{"compound": "amorphous Ba16.7Si12.5Ta12.5O29.2N29.2", "method": "ML-r2SCAN with HSE06's shift", "remark": "a learned potential made the glass; this method failed a lab check", "refractive index at a wavelength of 633 nm": 2.048}
{"compound": "amorphous (Bi0.76Y0.24)2O3", "method": "ML-r2SCAN with HSE06's shift", "remark": "a learned potential made the glass; this method failed a lab check", "refractive index at a wavelength of 633 nm": 2.290}
{"compound": "amorphous Zn55Te45 oxide", "method": "ML-r2SCAN with HSE06's shift", "remark": "a learned potential made the glass; this method failed a lab check", "refractive index at a wavelength of 633 nm": 2.068}
{"compound": "amorphous Si:H (6 at.% H, 2.144 g/cm3)", "method": "ML-r2SCAN with HSE06's shift", "remark": "a learned potential made the glass; this method failed a lab check", "refractive index at a wavelength of 633 nm": 4.02}